Rough figures, taken from calculations and perturbed at random

| Formula | Space group | System | Method | Remark | Result |
|---|---|---|---|---|---|
| zinc-blende CdTe | - | Sb atom at an interstitial site [+1] | approximate r2SCAN | The search reached its limit of time before it had tried every likely hop, so a lower path is likelier than usual | migration enthalpy (in all three dimensions) 0.3 eV |
| Al2O3 | R-3c | interstitial Au with charge +1, corundum | approximate r2SCAN | - | migration enthalpy (in all three dimensions) 1.06 eV |
| germanium | - | interstitially diffusing Cl, q = +1 | approximate HSE06 | - | hopping barrier for long-range diffusion (in all three dimensions) 1.66 eV |
| rhombohedral LiTaO3 | - | F_O–V_O pair [+1] | approximate r2SCAN | - | rate-limiting migration barrier (at least along [1 2 -1]) 1.71 eV |
| Y3Al5O12 | - | Ga on interstitial sites [+3], garnet | approximate r2SCAN | - | migration energy (in all three dimensions) 0.95 eV |
| NiSi | Pnma | B interstitial, orthorhombic | approximate r2SCAN | - | migration barrier (along [1 0 0]) 0.78 eV |